Calculated results with some random noise added

rutile GeO2 (space group P42/mnm), Ga on Ge's site by approximate HSE06 → depth of the 0/-1 level below the CBM 3.31 eV
Hf0.5Zr0.5O2 in hafnia's polar orthorhombic form, with Hf and Zr in alternate (001) planes, tungsten substituting for hafnium next to yttrium substituting for zirconium by approximate HSE06 → ε(-2/-3) measured down from the conduction band edge 0.11 eV
c-Si, nearest-neighbor pair of a C atom at an interstitial site and a B atom occupying a Si site by approximate HSE06 → transition level below conduction band (0/-1) 0.37 eV
monoclinic ZrO2, first-neighbour pair formed by Ga at a site normally held by Zr and an extra F atom between lattice sites by approximate HSE06 (remark: Ga_Zr–F_i(+1) can rearrange into a lower defect; a lower state of Ga_Zr–F_i(+1) may be missing) → transition level below conduction band (+1/0) 4.84 eV
α-Al2O3, nearest-neighbor pair of interstitial H and Ti in place of one Al atom by approximate HSE06 → charge transition level (+1/0) below the conduction band minimum 3.73 eV
m-HfO2, complex of a F interstitial and interstitial H by approximate HSE06 (remark: F_i–H_i can rearrange into a lower defect) → +1/0 level below the conduction band minimum 5.02 eV